Rough figures, taken from calculations and perturbed at random

ferroelectric orthorhombic hafnia, Mg atom occupying a Hf lattice site next to a Si atom occupying a Hf lattice site (Mg_Hf–Si_Hf) by approximate HSE (remark: the host may rearrange around Mg_Hf–Si_Hf(0); the host may rearrange around Mg_Hf(0)) → E_bind (Mg_Hf^{×} + Si_Hf^{×} -> (Mg_Hf–Si_Hf)^{×}, positive if bound) 1.5 eV
alpha-aluminum oxide in R-3c, C atom occupying an O lattice site next to a Cl atom occupying an O lattice site (C_O–Cl_O) by approximate HSE → E_bind (neutral defects, positive if bound) 5.15 eV